At the ML-r2SCAN+rVV10 level, orthorhombic Sb5Te2Pd5Se3 (Amm2) shows a lowest of the three principal unscreened plasma energies of 2.61 eV. According to ML-r2SCAN, orthorhombic AlZn2Sr6 (Immm) has a lowest of the three principal unscreened plasma energies of 1.64 eV. At the ML-r2SCAN+rVV10 level, rhombohedral PdSrBa (R3m) shows a lowest of the three principal unscreened plasma energies of 2.00 eV. At the ML-r2SCAN level, orthorhombic Al2ZnSr (Cmcm) shows a lowest of the three principal unscreened plasma energies of 3.68 eV. According to ML-r2SCAN+rVV10, trigonal Y2S (P-3m1) has a lowest of the three principal unscreened plasma energies of 1.46 eV. At the ML-r2SCAN level, Sr2PtAg (P21/m) shows a lowest of the three principal unscreened plasma energies of 3.10 eV. According to ML-r2SCAN, Ca3ZrAl13Ir3 (I4/m) has a lowest of the three principal unscreened plasma energies of 2.35 eV. According to ML-r2SCAN, tetragonal Rh2RuMn (P4/mmm) has a lowest of the three principal unscreened plasma energies of 4.58 eV. According to ML-r2SCAN, monoclinic Zn2Zr3Si4 (C2/m) has a lowest of the three principal unscreened plasma energies of 2.60 eV. According to ML-r2SCAN, trigonal Mg2AgPd2Sc (P-3m1) has a lowest of the three principal unscreened plasma energies of 5.33 eV. At the ML-r2SCAN level, tetragonal Cu5Si7Ni14W7Au4 (P4/mmm) shows a lowest of the three principal unscreened plasma energies of 1.74 eV. According to ML-r2SCAN, hexagonal Pb3Sc5 (P6_3/mcm) has a lowest of the three principal unscreened plasma energies of 1.45 eV. According to ML-r2SCAN, tetragonal AlZnPt5 (P4/mmm) has a lowest of the three principal unscreened plasma energies of 5.52 eV. According to ML-r2SCAN, rhombohedral Pt7Y3S2 (R-3m) has a lowest of the three principal unscreened plasma energies of 2.51 eV. According to ML-r2SCAN, tetragonal BaOAgIn2 (P4/nmm) has a lowest of the three principal unscreened plasma energies of 2.26 eV. According to ML-r2SCAN, rhombohedral SnZn22MgCaSr2 (R3m) has a lowest of the three principal unscreened plasma energies of 4.01 eV.